Machine-learning estimates, not calculations

AlGaN<sub>2</sub>(100) [Pmc2<sub>1</sub>] [wurtzite (11-20)]/Si<sub>3</sub>Ge(112) [P-4m2] [diamond structure (110)] | ML-predicted r2SCAN+rVV10 | work of separation (WoS) 2.35 J/m^2
Pnma Ir2Si(001) on P-3m1 Co2AlSi2(0001) | ML-predicted r2SCAN+rVV10 | work of separation (WoS) 3.58 J/m^2
Pm-3m TmAu(110) on P213 FeSi(110) | ML-predicted r2SCAN+rVV10 (remark: this method failed a lab check: work of separation) | work of separation (WoS) 2.99 J/m^2
Im-3m Ta(110) on Pnma Ca3SiO(110) | ML-predicted r2SCAN+rVV10 (remark: this method failed a lab check: work of separation) | work of separation (WoS) 1.73 J/m^2